a-Ga₀.₀₃Sb₀.₄₁Te₀.₅₂S₀.₀₄ by ML-r2SCAN+rVV10 (remark: a learned potential made the glass) -> gravimetric density 5.73 g/cm3